FePS<sub>3</sub> bilayer by ML-r2SCAN+rVV10 (remark: this method failed a lab check) -> work of separation 0.269 J/m²
CrAl<sub>4</sub>H<sub>2</sub>O<sub>4</sub>(H<sub>2</sub>O)<sub>2</sub> bilayer by ML-r2SCAN+rVV10 (remark: this method failed a lab check) -> work of separation 0.519 J/m²
FeNSO<sub>3</sub>F<sub>3</sub> bilayer by ML-r2SCAN+rVV10 (remark: this method failed a lab check) -> work of separation 0.223 J/m²
MgS bilayer by ML-r2SCAN+rVV10 (remark: this method failed a lab check) -> work of separation 0.290 J/m²
Pb<sub>2</sub>Bi<sub>2</sub>S<sub>5</sub> bilayer by ML-r2SCAN+rVV10 (remark: this method failed a lab check) -> work of separation 0.286 J/m²
WSeO<sub>3</sub>(H<sub>2</sub>O) bilayer by ML-r2SCAN+rVV10 (remark: this method failed a lab check) -> work of separation 0.434 J/m²
PdSeS bilayer by ML-r2SCAN+rVV10 (remark: this method failed a lab check) -> work of separation 0.413 J/m²
Zr<sub>3</sub>Cl<sub>8</sub> bilayer by ML-r2SCAN+rVV10 (remark: this method failed a lab check) -> work of separation 0.218 J/m²
bilayer PtTeSe by ML-r2SCAN+rVV10 (remark: this method failed a lab check) -> work of separation 0.387 J/m²
AlTe bilayer by ML-r2SCAN+rVV10 (remark: this method failed a lab check) -> work of separation 0.215 J/m²
bilayer Hf3Se2 by ML-r2SCAN+rVV10 (remark: this method failed a lab check) -> work of separation 0.502 J/m²
Bi<sub>2</sub>Te<sub>2</sub>Se bilayer by ML-r2SCAN+rVV10 (remark: this method failed a lab check) -> work of separation 0.294 J/m²
Cs<sub>2</sub>Se bilayer by ML-r2SCAN+rVV10 (remark: this method failed a lab check) -> work of separation 0.281 J/m²
NaNbCl<sub>6</sub> bilayer by ML-r2SCAN+rVV10 (remark: this method failed a lab check) -> work of separation 0.219 J/m²
(BrO)<sub>2</sub>SO<sub>4</sub> bilayer by ML-r2SCAN+rVV10 (remark: this method failed a lab check) -> work of separation 0.209 J/m²
Sr<sub>2</sub>Al<sub>2</sub>Te<sub>5</sub> bilayer by ML-r2SCAN+rVV10 (remark: this method failed a lab check) -> work of separation 0.249 J/m²
RbBrO<sub>3</sub> bilayer by ML-r2SCAN+rVV10 (remark: this method failed a lab check) -> work of separation 0.306 J/m²
Zr<sub>3</sub>SnTe<sub>6</sub> bilayer by ML-r2SCAN+rVV10 (remark: this method failed a lab check) -> work of separation 0.332 J/m²
Bi<sub>2</sub>Te<sub>2</sub>S bilayer by ML-r2SCAN+rVV10 (remark: this method failed a lab check) -> work of separation 0.289 J/m²
bilayer AgBiP2S6 by ML-r2SCAN+rVV10 (remark: this method failed a lab check) -> work of separation 0.267 J/m²
CaHCl bilayer by ML-r2SCAN+rVV10 (remark: this method failed a lab check) -> work of separation 0.363 J/m²
CdSe<sub>2</sub>I bilayer by ML-r2SCAN+rVV10 (remark: this method failed a lab check) -> work of separation 0.258 J/m²
MnPS<sub>3</sub> bilayer by ML-r2SCAN+rVV10 (remark: this method failed a lab check) -> work of separation 0.247 J/m²
bilayer YGeTe by ML-r2SCAN+rVV10 (remark: this method failed a lab check) -> work of separation 0.368 J/m²